Crystal	Space group	Case	Method	Remark	Result
Sr6Li6FeRe3N14	Cc	-	ML-r2SCAN meta-GGA	-	hole mass 11.5 m_e
W(110) [Im3̄m]/tetragonal SrS₂(001) interface	-	-	ML-r2SCAN+rVV10 with HSE06 band edges	this method failed a lab check	electron barrier 1.72 eV
Hf₂Ru₅GaB₂ (hafnium ruthenium gallium boride)	I4mm, no. 107	boron vacancy migration, path: the easiest	ML-r2SCAN on a learned potential's paths	-	migration barrier 3.06 eV
AlLiSi₂As₄	Pc, no. 7	zinc dopant on an aluminum site	an ML model of the study of a defect (r2SCAN, against HSE06's band edges)	further charges may be stable	defect's formation energy in mid-gap, under the growth that favours it 0.02 eV
amorphous Si64Al26B10 oxynitride with 50% N	-	-	ML-r2SCAN+rVV10	a learned potential made the glass	density 2.78 g/cm³
TiAl(101) deposited on InTaO₄(1̄11) (wolframite structure)	-	-	ML-r2SCAN+rVV10 with HSE06 band edges	-	electron barrier 1.32 eV
amorphous Al₂O₃ covered by HfRh, with 4.5 O/nm² at the interface	-	-	ML-r2SCAN meta-GGA	a learned potential made the glass; this method failed a lab check	effective work function 4.13 eV
Re₉Be₂Y₂Li₂O₂₄	R3m, no. 160	-	ML-HSE06 hybrid DFT	-	estimated band gap 1.79 eV
KTh2AsN2	P-3m1	-	ML-r2SCAN meta-GGA	-	bulk modulus 70 GPa
DyGaO₃ (dysprosium gallium oxide)	Pnma, no. 62	Ga and Dy on each other's sites, charge: 0	ML-r2SCAN meta-GGA	-	energy to exchange two nearby atoms 3.01 eV
Zn-Ga compound ZnGa	Pnma, no. 62	(100) face	ML-r2SCAN meta-GGA	-	adsorption energy of F by r2SCAN -0.62 eV
amorphous In₁₇.₈Ti₁₆.₃Ge₂.₂O₆₃.₇	-	-	ML-r2SCAN+rVV10	a learned potential made the glass	density 5.47 g/cm³
RaCu₂ThS₄ (radium copper thorium sulfide)	Cm, no. 8	-	ML-r2SCAN meta-GGA	-	shear modulus 26.3 GPa
V₁₈Mn₂TiSc₁₂C₂₈	P6̄m2, no. 187	-	ML-r2SCAN meta-GGA	-	estimated band gap 0.00 eV
Mo₄Si (molybdenum silicide)	I4/mmm, no. 139	(001) face	ML-r2SCAN meta-GGA	-	work function 4.78 eV
AlAsP (43.75% P)/AlGaAs (68.75% Al) heterojunction on GaAs(001)	-	-	ML-HSE06+SOC	this method failed a lab check	hole barrier from the first layer into the second -0.34 eV
LaOsO₄ (lanthanum osmium oxide)	P2₁/c, no. 14	at 300 K	ML-r2SCAN+U	-	isotopically pure lattice thermal conductivity 4.1 W/(m K)
Y₃Hf₇MoO₂₁ (yttrium hafnium molybdenum oxide)	Cmce, no. 64	-	ML-r2SCAN meta-GGA	-	shear modulus 98 GPa
Lu₂P₃O₁₂	R3̄c, no. 167	-	ML-r2SCAN+U	without LO-TO splitting	highest zone-center phonon frequency 1129 cm-1
InLiGe₃N₅	P1̄, no. 2	-	ML-r2SCAN meta-GGA	-	electronic permittivity by r2SCAN 5.41
LaPb₂Ge₂ (lanthanum lead germanide)	R3̄m, no. 166	-	ML-r2SCAN+rVV10	-	estimated band gap 0.00 eV
Sc-Ir compound ScIr₂	Fd3̄m, no. 227	(111) face	ML-r2SCAN+rVV10	-	surface energy 2.60 J/m2
Ti₃C₂Cl₂/monolayer WSSe (S side down)	-	-	ML-r2SCAN+rVV10	-	unrelaxed work of separation 0.29 J/m²
orthorhombic LaGaO₃(001) deposited on rhombohedral KLaO₂(101̄4)	-	-	ML-r2SCAN+rVV10	this method failed a lab check	work of separation 0.91 J/m²